ML-HSE06 predicts that Ca2SrSbN (P4/mmm, #123) has an estimated bandgap energy of 0.76 eV.
ML-r²SCAN predicts that a-Si–C–H (22 at.% Si, 47 at.% C and 31 at.% H, ρ = 2.037 g/cm³) (remark: a learned potential made the glass) has a static k value of 7.18.
ML-r2SCAN+rVV10 gives the (001) surface of Y5Te4S (I4/m) a vacuum work function of 3.00 eV.
ML-r2SCAN+rVV10 gives rutile-type TiO2 (110) with an AgMg (110) overlayer (remark: this method failed a lab check) a work of interfacial separation per unit area of 1.73 J/m^2.
ML-r2SCAN+rVV10 gives a-As33S13Se54 (remark: a learned potential made the glass) a density of 4.13 g/cm3.
ML-r²SCAN predicts that the (Pt_Mn + Mn_Pt) defect complex in Ir2PtMn (P4/mmm, #123) (charge: 0) has a defect formation energy E_form of a closely spaced antisite pair of 0.72 eV.
ML-r2SCAN, quasi-harmonic to first order gives Li2MgGe (Fm-3m) a mean linear thermal expansion coefficient at 300 K from r2SCAN of 30.4 ×10⁻⁶ K⁻¹.
ML-r2SCAN+rVV10 predicts that C12H8CdN10S2 (Aea2, #41) has a CBM effective mass of 5.8 m0.
ML-PBEsol+U predicts that double perovskite IrZnLa2O6 has a static k value of 25.5.
ML-DD-RSH-CAM gives N_O in wadeite (ZrK2Si3O9) (remark: further charges may be stable) a (1-/0) CTL above the VBM of 4.66 eV.
ML-HSE06 gives Y3Si6H12N29 (Aea2, #41) a high-frequency dielectric constant ε∞ of 3.25.
ML-r2SCAN+rVV10 gives CaBe2BaSe4 (P2/m, #10) a rigidity modulus of 24.6 GPa.
ML-r2SCAN+rVV10 with HSE06 band edges gives NaF (110) with a Bi (0001) overlayer a Schottky barrier Φn of 4.17 eV.
ML-r2SCAN, quasi-harmonic to first order gives Ga2Pt2O7 (Fd-3m, #227) a mean linear thermal expansion coefficient at 300 K from r2SCAN of 6.8 ×10⁻⁶ K⁻¹.
ML-HSEsol predicts that CaMnBeAs2 (P3m1) has an estimated bandgap energy of 1.26 eV.
ML-PBEsol gives SrPdP2O8 (C2/c, #15) a formation energy of -2.03 eV per atom.
ML-r²SCAN predicts that Ba3CaGe6Ir8 (Cmce, #64) has a plasma frequency of 2.47 eV.
ML-r2SCAN+rVV10 predicts that the (010) surface of Pd2(SeO3)(TeO3) (Pm) has an ionisation energy of 5.87 eV.
ML-r2SCAN+rVV10 gives a V2AlC (10-10)/Si (110) stack, lattice match 2 (remark: this method failed a lab check) an interface separation energy of 2.09 J/m^2.
ML-r2SCAN+rVV10 predicts that Ag (110)/ML Bi2Te3 has an ideal work of separation (unrelaxed) of 0.84 J/m^2.
ML-HSE06 on a learned potential's paths gives C migration by the vacancy mechanism in C17H16O2 (P21) (charge: 1, path: the easiest) a barrier height for migration of 0.95 eV.
ML-r2SCAN+rVV10 gives Pnma Ca2Sn(101) on P-43m Cu3NbSe4(100) (remark: this method failed a lab check) an interface separation energy of 1.30 J/m^2.
ML-r²SCAN gives PaScBa2O6(110) surface (Fm-3m, #225) an E_surf of 1.27 J/m^2.
ML-r2SCAN+rVV10 with HSE06 band edges gives N_S in WSeS (P-6m2, #187) (at the defect's most favorable μ limit) (remark: further charges may be stable) a ΔHf (EF = E_VBM + Eg/2) of 1.24 eV.